Estimates, from a fitted model

# ML-estimated C13 [GPa]; ML-estimated room-temperature thermal conductivity [W/(cm K)]; ML-estimated formation enthalpy [eV/atom]
Er0.4Y0.6Si1.67 55 0.13 -0.72
EuIn0.06Si2.94Ir 78 0.11 -0.75
CuB1.576P0.394 110 0.20 -0.13
F2 2.7 0.023 -0.22
CsNa0.1Li0.9SO4 19 0.010 -2.13
La1.76Ba0.24CuO4 100 0.026 -2.88
TlInSn2Se2S2 17 0.0058 -0.50
Al0.9Sc0.1Sb 39 0.09 -0.32